Approximate values: calculated results with some random noise added.

The entry for a substitutional N impurity at the O site complexed with a substitutional Zr impurity at the In site in bixbyite diindium trioxide (Ia-3) records the approximate HSE06 metastable (+/0) charge transition level below the CBM as 1.1 eV.
For reference, the approximate HSE06 metastable (2+/+) charge transition level below the CBM for a substitutional S impurity at the O site complexed with a substitutional Sc impurity at the Hf site in monoclinic hafnium(IV) oxide (P21/c) (remark: a level of S_O–Sc_Hf may be missing) is about 4.8 eV.
The entry for N on O's site next to N on O's site in Si2N2O (Cmc21) records the approximate HSE06 metastable (0/-) charge transition level below the CBM as 3.74 eV.
Turning to a substitutional P impurity at the Si site complexed with a substitutional Y impurity at the Zr site in zirconium(IV) silicate (ZrSiO4) (I41/amd), the approximate HSE06 metastable (-/2-) charge transition level below the CBM amounts to 0.4 eV.
For a substitutional Hf impurity at the Si site complexed with a substitutional P impurity at the Si site in beta-trisilicon tetranitride, the metastable (0/-) charge transition level below the CBM expected from approximate HSE06 is about 1.86 eV.
System: a substitutional Sr impurity at the Hf site complexed with a H interstitial defect in ordered Hf0.5Zr0.5O2 (Pc, chemically ordered alloy); functional: approximate HSE06; metastable (0/-) charge transition level below the CBM: 4.54 eV.
We consider a substitutional F impurity at the O site complexed with a substitutional In impurity at the Zn site in wurtzite zinc monoxide, for which the approximate HSE06 metastable (+/0) charge transition level below the CBM is -0.33 eV.
The approximate HSE06 data give the metastable (+/0) charge transition level below the CBM for a substitutional C impurity at the O site complexed with an O monovacancy in monoclinic gallium sesquioxide as about 1.2 eV.
When a substitutional B impurity at the Be site in alpha-beryllium monoxide is treated with approximate HSE06, the metastable (0/-) charge transition level below the CBM is 3.22 eV.
The approximate HSE06 number for the metastable (2-/3-) charge transition level below the CBM of a substitutional Zr impurity at the Si site complexed with a Si monovacancy in α-quartz silicon(IV) oxide (P3221) (remark: Zr_Si–v_Si(-2) can rearrange into a lower defect; Zr_Si–v_Si(-2) may not be converged; Zr_Si–v_Si can rearrange into a lower defect) is 1.3 eV.
The table lists the approximate HSE06 metastable (0/-) charge transition level below the CBM for a substitutional Zn impurity at the Al site complexed with a H interstitial defect in w-aluminium nitride as 0.8 eV.
For a system consisting of Al on Ge's site next to a vacancy of O in rutile GeO2 (P42/mnm), the approximate HSE06 metastable (+/0) charge transition level below the CBM is 0.83 eV.
In approximate HSE06, the metastable (0/-) charge transition level below the CBM associated with a substitutional O impurity at the N site complexed with a substitutional O impurity at the N site in β-trisilicon tetranitride is about 0.5 eV.
Approximate HSE06 metastable (2+/+) charge transition level below the CBM for a substitutional O impurity at the P site complexed with a H interstitial defect in zinc-blende gallium monophosphide: about 1.44 eV.
At the approximate HSE06 level, the metastable (3-/4-) charge transition level below the CBM for a substitutional C impurity at the O site complexed with a substitutional C impurity at the O site in monoclinic zirconium(IV) oxide (remark: a level of C_O–C_O may be missing) is about 1.7 eV.
